- Cs4K2H6Rh3F24 (space group P-1): ML-r2SCAN hole effective mass mh* 36 m_0